# Properties predicted by machine learning for possibly hypothetical materials

- SrFeRuAl (space group F-43m): ML-DFT (r2SCAN) Debye temperature θD 277 K
- Cs9K3AlIn3P8 (space group I4mm), point defect O_{P}: ML-hybrid DFT (HSE06) (remark: further charges may be stable) E_CBM - E(+/0) 0.25 eV